Compound & Symmetry & Functional & Result \\
\hline
InAl3Sb4 & P-43m & ML-r2SCAN meta-GGA & electronic permittivity by r2SCAN 11.0 \\
Ga14Se19 & C2 & ML-r²SCAN and r²SCAN+rVV10 & electronic permittivity 6.92 \\
ordered In0.2Al0.8Sb & Imm2 & ML-r2SCAN meta-GGA & electronic permittivity by r2SCAN 10.8 \\
Ba3WO6 & Fm-3m & ML-r2SCAN meta-GGA & electronic permittivity by r2SCAN 4.16 \\
CuCd2BS4 & I-4 & ML-HSE06 hybrid DFT & electronic permittivity 5.96 \\
CsMgF3 & R-3c & ML-r2SCAN meta-GGA & electronic permittivity by r2SCAN 2.24 \\
BiPdTeO6 & P-31c & ML-HSE06 hybrid DFT & electronic permittivity 5.89 \\
Ca2LuSbO6 & P21/c & ML-r2SCAN meta-GGA & electronic permittivity 3.78 \\
La2MgZnCd2SbO9 & P-1 & ML-r2SCAN meta-GGA & electronic permittivity by r2SCAN 5.03 \\
CdAgSbO4 & Cmcm & ML-r2SCAN meta-GGA & electronic permittivity 4.46 \\
In14CoTe7PSe15 & Cc & ML-r2SCAN meta-GGA & electronic permittivity by r2SCAN 7.79 \\
Y2TeO6 & P21/c & ML-r2SCAN meta-GGA & electronic permittivity 3.58 \\